Estimated by a model fitted to DFT

Compound; Symmetry; System; Method; Result
hexagonal La2O3; -; extra Be atom between lattice sites immediately neighbouring the F-on-O substitution; ML-predicted HSE06; binding energy associated with F_O(-1) + Be_i(0) → F_O–Be_i(-1) 0.41 eV
CuAu-type InGaAs2; -; one Y atom in place of a host Ga atom with the Be interstitial as its nearest neighbour, an ordered alloy; ML-estimated HSE06; fixed-charge binding energy for Y_Ga(0) + Be_i(+2) → Y_Ga–Be_i(+2) 0.2 eV
wurtzite GaN; P63mc; Mg atom occupying a Ga site paired with a H atom at an interstitial site; ML-HSE06; E_B (neutral) 4.18 eV
quartz-type GeO2; -; complex of substitutional Be on the Ge site and Mg substituting for Ge at nearest-neighbour separation; surrogate HSE06; association energy for Be_Ge(-2) + Mg_Ge(-1) → Be_Ge–Mg_Ge(-3) -0.51 eV
germanium; -; phosphorus replacing a germanium atom paired with interstitial carbon; ML-predicted HSE06; fixed-charge binding energy (q = -1) 1 eV
monoclinic HfO2; P21/c; nearest-neighbor pair of a cobalt interstitial and scandium at a hafnium site; ML-HSE06; charge-conserving binding energy for Sc_Hf(-1) + Co_i(+3) → Sc_Hf–Co_i(+2) 1.16 eV
anatase TiO2; -; nearest-neighbour pair of one Re atom in place of a host Ti atom and Cu at an interstitial site; estimated HSE06; energy gain upon Re_Ti(0) + Cu_i(+1) + e⁻ → Re_Ti–Cu_i(0) 0.25 eV
sinoite (Si2N2O); -; Mg on the Si sublattice and the As-on-Si substitution side by side; estimated HSE06; equilibrium binding energy at mid-gap 1.84 eV